Approximate values from a learned model (not simulated directly).

With ML-DFT-r2SCAN, we obtain for La2Li3GaMg4 (P-4m2) an ε$_1$ at 633 nm of -8.9.
With ML-DFT-r2SCAN, we obtain for Mg$_2$RuZnN (P4/mmm, #123) an ε$_1$ at 633 nm of -6.8.
With ML-DFT-r2SCAN, we obtain for ZrNiB$_2$ (Cmcm, #63) an ε$_1$ at 633 nm of 2.9.
Calculations on Ba2MgPt4Ga3 (P-4m2) with ML-DFT-r2SCAN yield an ε$_1$ at 633 nm of -6.9.
With ML-DFT-r2SCAN, we obtain for Y2PdAu (P21/m) an ε$_1$ at 633 nm of -5.4.
With ML-DFT-r2SCAN, we obtain for Ba3MgSc2CoRh14 (P-1) an ε$_1$ at 633 nm of -9.3.
With ML-DFT-r2SCAN, we obtain for Ce7Mg9B6Pt28Rh (F-43m) an ε$_1$ at 633 nm of -2.2.
Calculations on Mo4RhPt4 (I4/mmm) with ML-DFT-r2SCAN yield an ε$_1$ at 633 nm of -8.6.
With ML-DFT-r2SCAN, we obtain for Zr$_2$CoAs (P2$_1$/m, #11) an ε$_1$ at 633 nm of 4.8.
With ML-DFT-r2SCAN, we obtain for CaLa$_2$In$_6$Ir$_2$Pd (Pnma, #62) an ε$_1$ at 633 nm of 0.6.
With ML-DFT-r2SCAN, we obtain for CuGaSn (Fmm2, #42) an ε$_1$ at 633 nm of -29.0.
Calculations on Gd$_9$Co$_3$B$_8$W$_4$ (P$\bar{1}$, #2) with ML-DFT-r2SCAN yield an ε$_1$ at 633 nm of 4.2.
Calculations on MnCo6Ga (P4/mmm) with ML-DFT-r2SCAN yield an ε$_1$ at 633 nm of -8.3.
Calculations on La6SeAg5 (Cmmm) with ML-DFT-r2SCAN yield an ε$_1$ at 633 nm of -3.5.
Calculations on BaCaTeAs$_2$ (I4cm, #108) with ML-r2SCAN+rVV10 yield an ε$_1$ at 633 nm of 1.7.
Calculations on LaAu3Co9 (C2/m) with ML-DFT-r2SCAN yield an ε$_1$ at 633 nm of -5.7.
With ML-DFT-r2SCAN, we obtain for Nb$_2$VTi$_9$ (P4/mmm, #123) an ε$_1$ at 633 nm of -1.7.
With ML-DFT-r2SCAN, we obtain for YPdCuSn (P-3m1) an ε$_1$ at 633 nm of 0.0.
With ML-DFT-r2SCAN, we obtain for PdGa2 (Cmce) an ε$_1$ at 633 nm of -5.0.
With ML-DFT-r2SCAN, we obtain for ScBGa$_3$ (Cmcm, #63) an ε$_1$ at 633 nm of 3.3.
Calculations on LaNi$_4$Rh (Cmmm, #65) with ML-DFT-r2SCAN yield an ε$_1$ at 633 nm of -6.3.
Calculations on Ba$_2$Ni$_2$Si (R$\bar{3}$m, #166) with ML-r2SCAN+rVV10 yield an ε$_1$ at 633 nm of -0.8.
Calculations on WRh$_2$Al (P4/mmm, #123) with ML-DFT-r2SCAN yield an ε$_1$ at 633 nm of 3.0.
With ML-DFT-r2SCAN, we obtain for Ta3W2Ni2 (P-1) an ε$_1$ at 633 nm of -2.2.
Calculations on CrCo$_2$Zn$_2$ (I4/mmm, #139) with ML-DFT-r2SCAN yield an ε$_1$ at 633 nm of 8.1.
Calculations on CuAg$_4$Ir$_5$ (P4/mmm, #123) with ML-DFT-r2SCAN yield an ε$_1$ at 633 nm of -15.8.
With ML-DFT-r2SCAN, we obtain for CaSr3Ir8 (R3m) an ε$_1$ at 633 nm of -16.0.
Calculations on MgCoC (P4/mmm) with ML-DFT-r2SCAN yield an ε$_1$ at 633 nm of 2.3.
Calculations on ScZr$_2$NbC$_4$ (P2/m, #10) with ML-DFT-r2SCAN yield an ε$_1$ at 633 nm of 3.0.
With ML-DFT-r2SCAN, we obtain for Ca$_3$N$_7$Si$_4$ (C2/m, #12) an ε$_1$ at 633 nm of 4.0.
With ML-DFT-r2SCAN, we obtain for Mo2Rh5Pt5 (C2/m) an ε$_1$ at 633 nm of -18.0.
With ML-DFT-r2SCAN, we obtain for LuCuAl (P$\bar{6}$2m, #189) an ε$_1$ at 633 nm of -1.7.